Machine-learning estimates, not calculations

hafnium monosilicide (001)/cubic copper(I) iodide (110) stack by ML-estimated r2SCAN+rVV10 (remark: this method failed a lab check: work of separation) => interface separation energy 1.09 J/m²
nickel (001)/niobium monoboride (111) stack by ML-estimated r2SCAN+rVV10 (remark: this method has passed no lab check, and failed one on pairs that react) => work of interfacial separation per unit area 4.59 J/m²
Zr5Te4 (110)/iron (110) stack by ML-estimated r2SCAN+rVV10 => interface separation energy 2.09 J/m²
P63/mmc Co(0001) on Fm-3m Pt(100) by ML-estimated r2SCAN+rVV10 => interface separation energy 4.65 J/m²
Nb3B4 (001)/lutetium pyrosilicate (010) stack by ML-estimated r2SCAN+rVV10 (remark: this method failed a lab check: work of separation) => interface separation energy 1.83 J/m²
P63/mmc Cr2AlC(10-10) on R32 Ni3Se2(10-11) by ML-estimated r2SCAN+rVV10 => interface separation energy 1.49 J/m²
silver aluminum selenide (101)/strontium sulfide (100) stack by ML-estimated r2SCAN+rVV10 => interface separation energy 0.58 J/m²
dititanium nitride (110)/tin diselenide (0001) stack by ML-estimated r2SCAN+rVV10 (remark: this method failed a lab check: work of separation) => interface separation energy 4.1 J/m²